Predictions of a model fitted to DFT for real and hypothetical materials.

According to ML-DFT (r2SCAN), hexagonal ScPdGe (P-6m2) has a vib. free energy (50 K) of 28.7 meV per atom.

At the ML-r²SCAN+rVV10 and r²SCAN level, orthorhombic Y₄Se₃S₃ (Pmc2₁) shows a Fröhlich electron-phonon coupling parameter for holes of 1.48.

According to ML-r²SCAN+U shifted to the HSE06 gap, monoclinic Mg₂CoWO₆ (P2₁/c) has a zero-frequency electronic refractive index of 2.16.

According to ML-DFT (r2SCAN), U2O3(AsO4)2 (Pnma) has a longitudinal elastic wave velocity (vl) of 3.74 km/s.